Surrogate-model predictions

1. C2/m Ni3Sn4(001) on P4/mmm Sr2Nb5O9(001): ML-estimated r2SCAN+rVV10 work of separation 1.1 J/m²
2. Fm-3m Ac(110)/P6_3/mmc Be(0001) interface: ML-estimated r2SCAN+rVV10 work of separation 2.1 J/m²